According to ML-HSE06 with spin-orbit coupling where it matters, over all directions, Ba3Sr6Te4Se2O3 [P-1] has an electron band mass of 0.48 mₑ.
According to ML-r2SCAN+rVV10, Mo3TeF7 [P3m1] has an electron band mass of 1.54 mₑ.
According to ML-r2SCAN, Sr16Sn7PoO32 [I4mm] has an electron band mass of 0.50 mₑ.
At the ML-r2SCAN+U+rVV10 level, MnInF5 [Immm] shows an electron band mass of 0.55 mₑ.
At the ML-r2SCAN+rVV10 level, C18H15ClBr4O2 [P-1] shows an electron band mass of 6.7 mₑ.
At the ML-r2SCAN level, NpMoBaN4 [I4mm] shows an electron band mass of 1.45 mₑ.
According to ML-r2SCAN+rVV10, Bi3Mg9Sr6As2N5 [P4/mmm] has an electron band mass of 0.272 mₑ.
At the ML-r2SCAN level, SnGa2Cr2MgO8 [Pmmn] shows an electron band mass of 0.77 mₑ.